Values estimated by a neural network for materials that may not exist (not first-principles results)

We ran ML-r2SCAN with spin–orbit coupling on C$_{12}$H$_{7}$Br$_{3}$Ga in P-1 and found that its spin-splitting parameter α of the conduction band is 0.000 eV Å.
When S$_{20}$H$_{14}$F$_{4}$O$_{4}$ in C2 is calculated with ML-r2SCAN with spin–orbit coupling, the spin-splitting parameter α of the conduction band is 0.078 eV Å.
We ran ML-r2SCAN with spin–orbit coupling on BiYS$_{3}$ in P2$_{1}$/m and found that its spin-splitting parameter α of the conduction band is 0.000 eV Å.
We ran ML-r2SCAN with spin–orbit coupling on La$_{16}$H$_{8}$C$_{11}$NClO$_{2}$ in P-1 and found that its spin-splitting parameter α of the conduction band is 0.000 eV Å.
When Li$_{3}$GaN$_{2}$ (lithium gallium nitride) in P2$_{1}$/c is calculated with ML-r2SCAN with spin–orbit coupling, the spin-splitting parameter α of the conduction band is 0.000 eV Å.
We ran ML-r2SCAN with spin–orbit coupling on Hg$_{3}$Te$_{3}$SF$_{24}$ in R3 and found that its spin-splitting parameter α of the conduction band is 0.071 eV Å.
We ran ML-r2SCAN with spin–orbit coupling on C21H15NO2 in P-1 and found that its spin-splitting parameter α of the conduction band is 0.000 eV Å.
When GaCa$_{2}$SbS$_{6}$ in I-4 is calculated with ML-r2SCAN with spin–orbit coupling, the spin-splitting parameter α of the conduction band is 0.071 eV Å.
When GaO$_{3}$H$_{3}$ in R-3 is calculated with ML-r2SCAN with spin–orbit coupling, the spin-splitting parameter α of the conduction band is 0.000 eV Å.
When K2TiO3 in P2/c is calculated with ML-r2SCAN with spin–orbit coupling, the spin-splitting parameter α of the conduction band is 0.000 eV Å.
We ran ML-r2SCAN with spin–orbit coupling on WIn$_{2}$N$_{4}$ in C2/m and found that its spin-splitting parameter α of the conduction band is 0.000 eV Å.
When IrSiSe in P2$_{1}$/c is calculated with ML-r2SCAN with spin–orbit coupling, the spin-splitting parameter α of the conduction band is 0.000 eV Å.
We ran ML-r2SCAN with spin–orbit coupling on Mg3PuN3 in C2/c and found that its spin-splitting parameter α of the conduction band is 0.000 eV Å.
When CsCV$_{3}$O$_{6}$ in P2$_{1}$/c is calculated with ML-r2SCAN with spin–orbit coupling, the spin-splitting parameter α of the conduction band is 0.000 eV Å.
When B$_{6}$H$_{10}$N$_{4}$ in P2$_{1}$/c is calculated with ML-r2SCAN with spin–orbit coupling, the spin-splitting parameter α of the conduction band is 0.000 eV Å.
We ran ML-r2SCAN with spin–orbit coupling on Sn$_{2}$CaF$_{6}$ in C2/m and found that its spin-splitting parameter α of the conduction band is 0.000 eV Å.
When Hf2OSe3 in Cm is calculated with ML-r2SCAN with spin–orbit coupling, the spin-splitting parameter α of the conduction band is 0.141 eV Å.
When AgSrAsO$_{4}$ in Cmcm is calculated with ML-r2SCAN with spin–orbit coupling, the spin-splitting parameter α of the conduction band is 0.000 eV Å.
When K$_{6}$Si$_{2}$O$_{7}$ in P2/c is calculated with ML-r2SCAN with spin–orbit coupling, the spin-splitting parameter α of the conduction band is 0.000 eV Å.
When K3Sc(BiO3)2 in P-3m1 is calculated with ML-r2SCAN with spin–orbit coupling, the spin-splitting parameter α of the conduction band is 0.000 eV Å.
When SrAg2O2 in I41/amd is calculated with ML-r2SCAN with spin–orbit coupling, the spin-splitting parameter α of the conduction band is 0.000 eV Å.
When K30H10Br9Cl6F5 in P21 is calculated with ML-r2SCAN with spin–orbit coupling, the spin-splitting parameter α of the conduction band is 0.063 eV Å.
We ran ML-r2SCAN with spin–orbit coupling on C28H16Cu2WAs12 in P-1 and found that its spin-splitting parameter α of the conduction band is 0.000 eV Å.
We ran ML-r2SCAN with spin–orbit coupling on GeSnPoBr$_{2}$ in Cmcm and found that its spin-splitting parameter α of the conduction band is 0.000 eV Å.